Estimates, from a fitted model

For each compound: ML-estimated maximum zone-centre phonon frequency [cm⁻¹]; ML-estimated Debye temperature [K]; ML-estimated heat of formation [eV/atom]; ML-estimated point of fusion [K]
Pd₂ScNa₃Se₇: 279 192 -0.92 960
SrCo2Sb2 [I4/mmm]: 242 221 -0.45 1300
Fe₂CdP₂: 406 362 -0.38 1300
Sn₃S₈: 414 234 -0.45 890
SrBeZn3Br4Cl6: 531 174 -1.64 660
DyNaCl₄: 264 195 -2.43 870
Cr₂Nd₂O₉: 931 369 -2.67 1600
Ag₂W₀.₅Mo₀.₅O₄: 919 179 -1.29 980
C₁₂N₁₄STe₅Y₄: 2420 217 -0.17 840
MnSmGe₃ [Pnma, no. 62]: 269 298 -0.52 1300
Na0.98Fe0.52Co0.48O2: 600 555 -1.72 1500
PtSn₆Ag₂Co₃F₂₄: 583 239 -2.22 760
Al₄Pr₂O₉: 865 620 -3.59 2000
Ca5Cu5O14: 668 493 -1.75 1400
SnW₀.₈S₀.₂O₄: 968 353 -1.95 1300
Tl2RuO3: 620 176 -0.93 1000
K2WS4: 494 168 -1.05 900
MnSi2: 482 729 -0.28 1500
LaCo₀.₀₄Ni₀.₉₆O₃: 592 431 -2.50 1900
IrSnO₄: 781 463 -1.37 1700
Fe₂BaTe₄: 240 163 -0.67 1200
Mg₀.₉Ti₀.₁O₂: 866 709 -2.21 1500
C₂AuBr: 1801 145 0.32 730
Rb₂CuCr₂O₈ [P1̄, no. 2]: 950 247 -1.79 940
Mg₁.₉₆Zn₀.₀₄SnS₄: 396 331 -1.17 1300
MnLiCs₂N₆O₆: 1722 240 -0.79 670
Ti₁₇S₁₅: 376 542 -1.45 2200
SrZn₀.₉Cd₀.₁S₂: 343 302 -1.67 1500
ZnPO₃: 1083 431 -2.21 1200
PdVYS₂O₁₁: 1261 369 -2.05 1100
CdHfSi: 360 338 -0.49 1700
ScCsTe₂ [R3̄m, no. 166]: 229 180 -1.47 1500